Estimates from a network trained on simulations for materials that may not exist (not calculations).

ML-DFT-r2SCAN run on LuNb14In7Pd15 (R3m) finished: absorption of a small sphere in water (700 to 1350 nm) = 3.85 μm²/μm³
ML-r2SCAN with HSE06 band edges run on TlPt2Se3 (P-3m1), F-for-Se substitution (F_Se), under the most favorable growth conditions for the defect (remark: further charges may be stable) finished: formation energy with Fermi level at valence band top (charge -1) = 2.31 eV
ML-r2SCAN+rVV10 run on CeRuPO (P4/nmm) finished: absorption of a small sphere in water (400 to 700 nm) = 15.9 μm²/μm³
ML-r2SCAN+rVV10 run on Sr3GeSe3S (Pmm2), T/K = 300 finished: lattice thermal conductivity in 100 nm grains = 1.81 W/(m K)
ML-DFT-r2SCAN run on Ti2Pt9Au (R-3m) finished: lowest plasma frequency = 2.82 eV
ML-r2SCAN+rVV10 run on GaCrSe3 (Pnma) finished: distance to the next valence band of its spin = 0.002 eV
ML-r2SCAN+U run on Sr2MnB6O12 (R-3) finished: hole mass (in the ab plane) = 5.3 m_e
ML-DFT-r2SCAN run on Fe14ZnRh (Cmmm) finished: lowest plasma frequency = 4.77 eV